# Predictions of a model fitted to DFT for known or invented materials

tetragonal GeO2 (100) deposited on Si2N2O (010); ML-r2SCAN+rVV10 (remark: this method failed a lab check); W_sep: 1.71 J/m²
InxAl1−xAs (x = 0.1875)–In0.125Ga0.875As0.6875Sb0.3125 heterointerface, pseudomorphic on GaAs(001); ML-HSE06 + spin-orbit coupling (remark: this method failed a lab check); valence band discontinuity ΔEv (positive if higher in the first layer): -0.92 eV
amorphous Hf47Si28Al25 oxide; ML-r2SCAN meta-GGA (remark: a learned potential made the glass); static relative permittivity εr: 11.1
Si–Al–O–N glass (23 at.% Si, 13.5 at.% Al, 57.8 at.% O and 5.7 at.% N); an ML model of a learned potential; density: 2.48 g/cc
KLiInAs3Pd in P21/c, (010) surface; ML-r2SCAN+rVV10; ionization potential: 3.58 eV
LaxBi1−xScO3 (x = 0.5)–NaTaO3 heterointerface, pseudomorphic on CaZrO3(001); an ML model of a dielectric-dependent hybrid + spin-orbit coupling (remark: this method failed a lab check); conduction band discontinuity ΔEc (positive if higher in the second layer): -0.47 eV
GdSiO in R-3m; ML-r2SCAN+U (remark: without LO-TO splitting); highest-frequency Γ mode without LO–TO splitting: 512 1/cm
Si–La–O–N glass (21.3 at.% Si, 17.5 at.% La, 45.9 at.% O and 15.3 at.% N); ML-r2SCAN with HSE06's shift (remark: a learned potential made the glass; this method failed a lab check); predicted Tauc optical gap: 4.57 eV
USr2O5 in Pnma, #62, (101) face; ML-r2SCAN meta-GGA; ionization potential: 4.82 eV
MnCoLa2O6 in P2_1/c, #14, at T = 300 K; ML-r2SCAN+U; isotope-pure lattice thermal conductivity (LTC): 4.3 W m-1 K-1
ZnAg5Ba6 in Cmmm, #65, (201) face; ML-r2SCAN meta-GGA; surface formation energy: 0.45 J/m²
CuCdCr2O8 in C2/m, (11-2) surface, from the bulk band edges; ML-HSE06 hybrid DFT; ionization potential: 8.58 eV